Estimated by a model fitted to DFT

LaAlO3 (space group R-3c), Au interstitial in charge state +3, rhombohedral by surrogate HSE06 -> activation energy for migration 2.13 eV
3C-SiC (space group F-43m), one Sc atom in place of a host Si atom and As occupying one Si site side by side by ML-estimated HSE06 -> binding energy with pair and constituents neutral 2.25 eV
monoclinic ZrO2, complex of the Zn-on-Zr substitution and Ge substituting for Zr at nearest-neighbour separation by ML-predicted HSE06 -> binding energy (positive if they attract) (Fermi level at the host's own trapped hole's level) 0.34 eV
α-quartz SiO2, 1NN complex of one P atom in place of a host O atom with the Sn-on-Si substitution by ML-predicted HSE06 (remark: shallow levels aren't counted) -> E(+4/+3) − E_VBM 0.57 eV
diamond cubic Si, Te atom occupying a Si site next to an extra, interstitial Mn atom by ML-estimated HSE06 -> fixed-charge binding energy for Te_Si(0) + Mn_i(0) → Te_Si–Mn_i(0) 0.8 eV
baddeleyite-type HfO2, one N atom in an interstitial position and an extra Li atom between lattice sites side by side by estimated HSE06 -> energy lowering upon pairing, Li_i(+1) + N_i(+3) → Li_i–N_i(+4) -0.15 eV
zinc-blende ZnTe, B in place of one Zn atom paired with a H interstitial by ML-estimated HSE06 -> pair binding energy (B_Zn(+1) + H_i(+1) → B_Zn–H_i(+2)) 0.08 eV
wurtzite AlN (space group P63mc), vacancy of Al next to interstitial Cl by ML-predicted HSE06 -> binding energy of the neutral pair 4.96 eV
α-quartz GeO2, Ag replacing a Ge atom paired with N replacing an O atom by ML-estimated HSE06 -> complex binding energy for total charge +1 3.51 eV
zinc-blende GaP, Y occupying one Ga site immediately neighbouring an interstitial N atom by surrogate HSE06 -> pair binding energy for a Fermi level at the conduction band's bottom 0.41 eV
hexagonal BN, Cu_B-Sn_B pair by ML-predicted HSE06 -> binding energy (attraction positive) for Cu_B(0) + Sn_B(+1) → Cu_B–Sn_B(+1) 0.9 eV
wurtzite ZnO (space group P63mc), nearest-neighbor pair of an extra, interstitial Ni atom and a Ni atom occupying a Zn site by estimated HSE06 -> binding energy evaluated at the valence band's top -0.17 eV
α-Al2O3 (space group R-3c), complex of Nb on the Al sublattice and substitutional C on the Al site at nearest-neighbour separation by ML-estimated HSE06 (remark: shallow levels aren't counted) -> location of ε(0/-1) above the valence band edge 5.24 eV
diamond-cubic Ge, Ga on Ge's site next to interstitial Cr by surrogate HSE06 -> binding energy at E_F = the valence band's top 0.81 eV
β-Si3N4, interstitial Fe immediately neighbouring a single Ge atom replacing Si by estimated HSE06 -> binding energy (positive if they attract) (Ge_Si(0) + Fe_i(+1) → Ge_Si–Fe_i(+1)) 0.14 eV
wurtzite GaN, Mo_Ga bound to a nearest-neighbour Ga vacancy in the 0 charge state by ML-r2SCAN -> kinetic barrier to long-range diffusion 2.86 eV
Si2N2O (space group Cmc21), complex of Ga at a Si site and Y in place of one Si atom by ML-predicted HSE06 -> binding energy evaluated at the conduction band's bottom -0.79 eV
zinc-blende BAs, 1NN complex of Nb occupying one B site with one Hf atom in place of a host B atom by ML-HSE06 -> binding energy (positive if they attract) (between neutral defects) 0.28 eV
monoclinic Ga2O3, Sr substituting for Ga paired with the O vacancy by ML-estimated HSE06 (remark: shallow levels aren't counted) -> +1/-1 thermodynamic level (from VBM) 3.37 eV
cuprite Cu2O, Si in interstitial configuration in charge state +4 by surrogate HSE06 -> diffusion barrier 1.17 eV
ZB GaAs, interstitial Fe atom and Y occupying one Ga site side by side by ML-predicted HSE06 -> association energy for Y_Ga(0) + Fe_i(0) → Y_Ga–Fe_i(0) 0.17 eV
bixbyite In2O3, Lu on the In sublattice and a single Ba atom replacing In on neighbouring sites by ML-HSE06 -> pair binding energy for a Fermi level at the host's own trapped hole's level 0.19 eV
rutile TiO2, Cu substituting for Ti immediately neighbouring one N atom in an interstitial position by surrogate HSE06 -> pair binding energy at total charge -3 0.38 eV
zinc-blende ZnS, Cu on Zn moving with a neighbouring V_Zn [-1] by ML-HSE06 -> kinetic barrier to long-range diffusion 1.4 eV